Surrogate-model predictions

When LaMg2 (100) [Fd-3m] covered by Ni3Sn4 (001) [C2/m] is calculated with ML-r2SCAN+rVV10, the work of separation is 2.11 J/m². When molybdenum (110) [Im-3m] covered by Ta5B6 (111) [Cmmm] is calculated with ML-r2SCAN+rVV10, the work of separation is 4.8 J/m². When Pd4Se (110) [P-421c] covered by TaRu (101) [P4/mmm] is calculated with ML-r2SCAN+rVV10, the work of separation is 4.68 J/m². When chromium (110) [Im-3m] covered by bismuth iridate (110) [Fd-3m] is calculated with ML-r2SCAN+rVV10, the work of separation is 4.52 J/m². When RuAl2 (111) [Fddd] covered by YbHg (111) [Pm-3m] is calculated with ML-r2SCAN+rVV10 (remark: this method failed a lab check: work of separation), the work of separation is 2.1 J/m². When Pnma PtGe(001) on P63/mmc V2AlC(0001) is calculated with ML-r2SCAN+rVV10, the work of separation is 3.73 J/m². When Hf5Ge3 (10-10) [P63/mcm] covered by rhodium (100) [Fm-3m] is calculated with ML-r2SCAN+rVV10, the work of separation is 5.73 J/m². When ZnO2H2 (001) [P212121] covered by platinum (111) [Fm-3m] is calculated with ML-r2SCAN+rVV10 (remark: this method failed a lab check: work of separation), the work of separation is 1.37 J/m². We ran ML-r2SCAN+rVV10 on magnesium fluoride (101) [P42/mnm] covered by VIr3 (111) [Pm-3m] (remark: this method failed a lab check: work of separation) and found that its work of separation is 1.08 J/m². We ran ML-r2SCAN+rVV10 on dinickel germanide (001) [Pnma] covered by dizirconium silicide (211) [I4/mcm] and found that its work of separation is 4.05 J/m². We ran ML-r2SCAN+rVV10 on tungsten carbide (10-10) [P-6m2] covered by discandium carbide (01-11) [P-3m1] and found that its work of separation is 3.65 J/m². We ran ML-r2SCAN+rVV10 on germanium dioxide (10-10) [P3121] covered by Sr3P4 (010) [Fdd2] and found that its work of separation is 2.06 J/m². When AuSn4 (010) [Ccce] covered by zirconium monotelluride (11-20) [P-6m2] is calculated with ML-r2SCAN+rVV10, the work of separation is 1.13 J/m². We ran ML-r2SCAN+rVV10 on P6/mmm YB2(10-10) on R-3m KBiS2(11-20) (remark: this method failed a lab check: work of separation) and found that its work of separation is 1.58 J/m². When indium (101) [I4/mmm] covered by SrMg (110) [Pm-3m] is calculated with ML-r2SCAN+rVV10, the work of separation is 1.42 J/m². We ran ML-r2SCAN+rVV10 on Co2MnGa (110) [Fm-3m] covered by triiron silicide (100) [Fm-3m] and found that its work of separation is 4.53 J/m². We ran ML-r2SCAN+rVV10 on Fm-3m Ag(100) on R-3m BaTiF6(01-12) (remark: this method failed a lab check: work of separation) and found that its work of separation is 0.42 J/m². We ran ML-r2SCAN+rVV10 on Fd-3m LiZn(111) on I41/amd Sn(101) and found that its work of separation is 1.36 J/m². When lithium (110) [Im-3m] covered by titanium aluminide (001) [P4/mmm] is calculated with ML-r2SCAN+rVV10, the work of separation is 2.3 J/m². We ran ML-r2SCAN+rVV10 on trinickel boride (010) [Pnma] covered by Pd3Te2 (110) [Cmcm] and found that its work of separation is 3.07 J/m². When Y3TaO7 (110) [C2221] covered by Cr5B3 (112) [I4/mcm] is calculated with ML-r2SCAN+rVV10 (remark: this method failed a lab check: work of separation), the work of separation is 2.85 J/m². We ran ML-r2SCAN+rVV10 on zinc sulfide (110) [F-43m] covered by ZrRu (110) [Pm-3m] (remark: this method failed a lab check: work of separation) and found that its work of separation is 2.29 J/m². When lead titanate (100) [P4mm] covered by titanium disilicide (001) [Fddd] is calculated with ML-r2SCAN+rVV10 (remark: this method failed a lab check: work of separation), the work of separation is 1.7 J/m². When magnesium niobate (110) [Pbcn] covered by scandium tantalate (110) [P2/c] is calculated with ML-r2SCAN+rVV10, the work of separation is 1.4 J/m².